Predictions of a model fitted to DFT for real and hypothetical materials (not calculations)

Within ML-r2SCAN+rVV10, germanium-tellurium-selenium glass (44 at.% Ge, 42 at.% Te and 14 at.% Se) (remark: a learned potential made the glass) is found to have a Young's modulus (Y) of 26.2 GPa.